Task: estimate the ML-r2SCAN with HSE06 band edges result for a lithium substitutional on zinc (LiZn) in CaZn(CO3)F2 (#176) (remark: further charges may be stable).
Answer: acceptor level (-/0) above Ev 1.8 eV